Predictions of a model fitted to DFT for materials that may not exist (not first-principles results).

| compound | space group | system | theory | surface energy γ [J m-2] |
|---|---|---|---|---|
| Rh3GaPbS2 (rhodium gallium lead sulfide) | R-3m, No. 166 | (0001) surface plane | ML-r2SCAN+rVV10 | 0.98 |